Estimates from a network trained on simulations for real and hypothetical materials (not simulated directly).

formula; space group; theory; Debye temperature from the mean phonon frequency [K]
As3Ba5IO12; P21, #4; ML-r²SCAN; 591
Ba16Nb4CuAu3O32; P4bm; ML-r2SCAN+U; 512
B5ScY4; Cc, #9; ML-r²SCAN; 663
LiMn4O5; P21/c, #14; ML-r2SCAN+U; 576
Ba2MgTi3O9; P4/mmm; ML-r2SCAN+rVV10; 632
AuInSb8Zn2; P21, #4; ML-r²SCAN; 215
CuZr3; P4/mmm, #123; ML-r²SCAN; 254
AsGeHgP; I212121, #24; ML-r²SCAN; 339
Mg2Al2Se5; P-3m1; ML-r2SCAN+rVV10; 376
Pd(SeO3)2; P21/c; ML-r²SCAN; 753
GeHfO4; P2/c, #13; ML-r²SCAN; 780
CeHf3O16Zr4; I-4m2, #119; ML-r²SCAN; 674
B2F8Ni; C2/c, #15; ML-r2SCAN+U+rVV10; 885
CuHfLaPd7Sb2; P4/nmm, #129; ML-r²SCAN; 230
GeInLiP4Sn; P21, #4; ML-r2SCAN+rVV10; 456
CaNd2NiO5; Immm, #71; ML-r2SCAN+U; 542
La3Th3S8; C2/m; ML-r²SCAN; 326
GaGeSb2; R3m, #160; ML-r2SCAN+rVV10; 271
LaGaO3; R3c; ML-r²SCAN; 596
AuORb3; P41, #76; ML-r2SCAN+rVV10; 190
F2Mg; Pna21, #33; ML-r²SCAN; 622
LaNaO8S2; C2/m, #12; ML-r²SCAN; 904
Ca2O7V2; Fd-3m, #227; ML-r2SCAN+U; 664
Ag2S8SbSc3; R3m, #160; ML-r²SCAN; 384